Approximate values from a learned model (not first-principles results)

According to ML-DFT-r2SCAN, Nb6VSc (space group Pm-3) has a bandwidth of the spin-wave dispersion of 221 meV.
At the ML-DFT-r2SCAN level, Sr2AgPt3Si4 (space group P-4m2) shows a σ_abs/V for a small spherical nanoparticle in water at λ = 700–1350 nm of 5.1 μm²/μm³.
According to ML-DFT-r2SCAN, Fe2Rh3Ga (space group P-3m1) has a maximum local magnetic moment of 3.4 Bohr magnetons.
At the ML-DFT-r2SCAN level, Zr2NiPdAu2Ga2 (space group P-4m2) shows a stiffness coefficient c12 of 118 GPa.
According to ML-DFT-r2SCAN, TaNb6Cu2Si6C (space group Pm) has an interband part of Im ε(ω) at a photon energy of 1 eV of 33.
According to ML-r2SCAN+rVV10, CuAu (101) bonded to Zr-terminated CaZrO3 (010) (orthorhombic perovskite type) has an interfacial spacing d of 2.1 angstrom.
At the ML-DFT-r2SCAN level, TiAs2S6 (space group Fdd2) shows a theoretical density of 2.7 g/cc.
At the ML-r2SCAN+U level, Mn2TiO6 (space group C2/m) shows a separation between the lowest conduction band and the next one of the same spin of 0.1 eV.
At the ML-DFT-r2SCAN level, Ti5Cu2Ni5Bi3Pd5 (space group P2/m) shows a mean sound speed of 2.3 km s⁻¹.
At the ML-DFT-r2SCAN level, CaIrPd2 (space group R-3m) shows an interband part of Im ε(ω) at a photon energy of 1.25 eV of 37.
According to ML-DFT-r2SCAN, Rb2LiAsO4 (space group Pc) (calculated at 300 K) has a lattice contribution to the thermal conductivity with 100 nm grains of 0.7 W/(m K).
At the ML-DFT-r2SCAN level, Ba5B4TeO14 (space group P4/mnc) shows a refractive index of 1.8.
According to ML-DFT-r2SCAN, Al5Ir (space group Cmmm) has a maximum plasma frequency of 6.3 eV.
At the ML-DFT-r2SCAN level, TiNiCu (space group Cmcm) shows a bulk modulus B of 176 GPa.
According to ML-DFT-r2SCAN, Mg3Nb3Al2Ni30Mo2 (space group Cmmm) has a real part of the dielectric function at 633 nm of -9.
At the ML-DFT-r2SCAN level, HfRhCuGa (space group F-43m) shows a total DOS at the Fermi energy calculated with SOC of 0.55 per eV per atom.